Compound; Space group; System; Method; Remark; Ionisation energy [eV]
RbTl2Br3; P-3m1; (01-12) surface; ML-DFT (r2SCAN); -; 5.7
AgAsO2Cl2; Cmmm, orthorhombic; (0 1 0) face; ML-DFT (r2SCAN); -; 6.9
CaSnO3; P3_112, trigonal; (0001) face; ML-DFT (r2SCAN); -; 4.6
ThOBr; P2_1/c, monoclinic; (0 0 1) face; ML-r²SCAN+rVV10; -; 3.8
LiH2At; Cmcm, orthorhombic; (0 0 1) face; ML-r²SCAN+rVV10; -; 6.3
Ca7Sc7Cu7PtS23; Cmcm, orthorhombic; (1 5 0) face; ML-r²SCAN+rVV10; -; 4.7
Tl2Mn(SO3)2·2H2O; P-1; (01-1) surface; ML-r²SCAN+rVV10; -; 5.3
TbSc3O6; Ia-3; (111) surface; ML-DFT (r2SCAN); 4f levels left out; 6.1
AsNbO4; I4_1/amd, tetragonal; (1 0 1) face; ML-r²SCAN+rVV10; -; 6.7
AlBr3; Cmcm, orthorhombic; (1 1 0) face; ML-DFT (r2SCAN); -; 7.3
WSiS5; Pnma; (301) surface; ML-DFT (r2SCAN); -; 5.9
AuO2; Pbca, orthorhombic; (0 0 1) face; ML-r²SCAN+U+rVV10; -; 6.7
RbIO2F2; Pca2_1, orthorhombic; (1 1 0) face; ML-r²SCAN+D4; -; 7.1
Ca3Al2As4; C2/m, monoclinic; (1 0 1) face; ML-r²SCAN+rVV10; -; 4.0
AgMgIn2V3O12; C2/c, monoclinic; (1 0 0) face; ML-DFT (r2SCAN); -; 6.4
Hf6Zr2TiN12; I4mm, tetragonal; (1 1 2) face; ML-DFT (r2SCAN); -; 4.4